Estimates, from a fitted model

Columns: ML-estimated band gap [electron-volts]; ML-estimated volume per atom [Å³]; ML-estimated electronic dielectric constant; ML-estimated modulus of compression [GPa]; ML-estimated room-temperature thermal conductivity [W/m·K]
LiZn0.57Sn1.43O4, 3.9, 11.15, 3.54, 133, 5.2
TlCr4.85Ir0.15Se8, 0.66, 20.7, 11.5, 58, 1.46
terbium sesquitelluride, 0.76, 30.9, 11.7, 54, 1.06
Sr3SmN3, 1.3, 20.6, 6.4, 73, 1.85
In0.17Ga0.83As, 1.2, 23.5, 11.3, 70, 9.8
KSmNi0.7Zn0.3O3, 2.8, 15.00, 3.69, 91, 1.85
Ga0.88Fe0.12Sb, 0.64, 26.6, 17.5, 58, 4.70
Rb4Ag3Sb9S17, 1.9, 26.8, 7.4, 21.5, 0.63
Cs3P3(BO6)2, 7.2, 15.31, 2.47, 44.8, 1.71
Ga0.7Sb1.3Se0.006, 0.52, 28.2, 19.5, 47.4, 3.73
LiScTe2, 1.2, 25.8, 8.7, 35.9, 1.60
Cs2AgBiBr5.68I0.32, 2.2, 36.6, 4.78, 23.0, 0.315
CuSbPbS2.09Se0.91, 1.1, 23.7, 11.4, 35.1, 0.54
AgV2(PO4)3, 2.0, 12.04, 3.55, 86, 2.29
H6PbC2Se, 2.5, 13.19, 4.06, 12.7, 1.65
AlAg3P2, 0.9, 17.74, 13.5, 83, 1.60
Cs2.7K0.3BSb2, 1.6, 42.5, 5.3, 12.8, 0.64
Rb0.97Cs0.03I, 5.9, 49.5, 2.59, 11.2, 1.74
Sr3Sn2Se8Ag2, 1.6, 26.8, 7.4, 42.3, 0.56
DyS0.08Se0.92I, 2.6, 34.0, 5.1, 24.4, 1.27
LaCo0.8Ga0.2O3, 1.3, 11.58, 5.8, 159, 2.84
BaNaBr3, 6.2, 32.3, 3.00, 21.3, 0.62
Ba2SmInS5, 2.9, 26.8, 5.3, 51, 0.91
Ag6As0.8P0.2S5Br, 1.5, 21.6, 6.4, 43.7, 0.242